Surrogate-model predictions

alpha-quartz SiO2 [P3221], B_Si-V_Si pair | surrogate HSE06 (remark: shallow levels aren't counted) | transition level above valence band (-4/-5) 6.28 eV
theta-Al2O3, nearest-neighbor pair of a Na_Al substitution and a N_O substitution | surrogate HSE06 (remark: shallow levels aren't counted) | +1/0 ionization level above the VBM 1.81 eV
Hf0.5Zr0.5O2 in hafnia's polar orthorhombic form, with Hf and Zr in alternate (001) planes, H_i-K_i complex | ML-predicted HSE06 (remark: shallow levels aren't counted) | 0/-1 ionization level above the VBM 5.47 eV
monoclinic HfO2 [P21/c], Mo_Hf-Si_O complex | ML-estimated HSE06 (remark: shallow levels aren't counted) | energy of the -1/-2 transition above the valence band top 4.01 eV
h-BN [P63/mmc], O_N-Co_i complex | ML-predicted HSE06 (remark: shallow levels aren't counted) | 0/-1 charge-state transition energy above the VBM 5.36 eV
4H-SiC, nearest-neighbor pair of a Sb_C substitution and substitutional Al on the Si sublattice | ML-HSE06 (remark: shallow levels aren't counted) | +1/0 ionization level above the VBM 0.67 eV
β-Si3N4, nearest-neighbour pair of a single Mg atom replacing Si and the Li_i defect | ML-HSE06 (remark: shallow levels aren't counted) | ε(-1/-3) above the valence band maximum 5.76 eV
β-Ga2O3 [C2/m], complex of a N atom occupying an O site and a Sc atom occupying a Ga site | surrogate HSE06 (remark: shallow levels aren't counted) | transition level above valence band (+1/0) 1.71 eV